If I recall correctly, Ni3Rh has an ML-estimated formation enthalpy of -0.06 eV/atom.

If I recall correctly, FeClS has an ML-estimated formation enthalpy of -0.74 eV/atom.

If I recall correctly, ZrAg2O3 [P21/c] has an ML-estimated formation enthalpy of -1.86 eV/atom.

If I recall correctly, PdAl3 has an ML-estimated formation enthalpy of -0.45 eV/atom.

If I recall correctly, La5Al4 has an ML-estimated formation enthalpy of -0.44 eV/atom.

If I recall correctly, CsGdSe2 [R-3m] has an ML-estimated formation enthalpy of -1.97 eV/atom.

If I recall correctly, RbSr3H3Ir3O11 has an ML-estimated formation enthalpy of -1.67 eV/atom.

If I recall correctly, Cl5Fe has an ML-estimated formation enthalpy of -0.83 eV/atom.